Machine-learning estimates, not calculations

Compound, Space group, System, Functional, Remark, Result
ceria (CeO2), -, Al on Ce's site next to a vacancy of O, surrogate HSE06, shallow levels aren't counted, location of ε(+2/+1) above the valence band edge 0.79 eV
cubic In2O3, -, F interstitial immediately neighbouring an interstitial Cu atom, estimated HSE06, shallow levels aren't counted, transition level for +2/+1 relative to the VBM 0.59 eV
h-BN, P63/mmc, Lu_B-C_i complex, surrogate HSE06, shallow levels aren't counted, +1/0 charge-state transition energy above the VBM 2.02 eV
silicon, -, P on the Si site next to interstitial Cu, ML-estimated HSE06, shallow levels aren't counted, +2/+1 ionization level above the VBM 0.53 eV
monoclinic HfO2, -, one O atom in place of a host Hf atom with the Nb_Hf substitutional defect as its nearest neighbour, surrogate HSE06, shallow levels aren't counted, location of ε(+2/+1) above the valence band edge 1.15 eV
rutile TiO2, -, Cu on Ti's site next to interstitial Fe, ML-HSE06, shallow levels aren't counted, transition level above valence band (+2/+1) 0.95 eV
rock-salt MgO, -, Sb substituting for Mg next to a vacant Mg site, surrogate HSE06, shallow levels aren't counted, "+1/0 level, VBM-referenced 3.7 eV"
zincite (ZnO), -, nearest-neighbour pair of a vacancy on the O sublattice and Ag substituting for Zn, estimated HSE06, shallow levels aren't counted, location of ε(+2/+1) above the valence band edge 0.17 eV
3C-SiC, -, Zn_C-H_i complex, surrogate HSE06, shallow levels aren't counted, transition level above valence band (+1/0) 0.54 eV
alpha-Al2O3, R-3c, substitutional carbon on the aluminum sublattice paired with a Lu_Al substitution, surrogate HSE06, shallow levels aren't counted, thermodynamic +3/+2 level above the valence band 0.13 eV
quartz (SiO2), P3221, Nb_Si-C_i complex, surrogate HSE06, shallow levels aren't counted, thermodynamic -2/-3 level above the valence band 7.56 eV
Si2N2O, Cmc21, Ti replacing a Si atom beside a N atom occupying an O site, ML-estimated HSE06, shallow levels aren't counted, location of ε(+2/+1) above the valence band edge 0.46 eV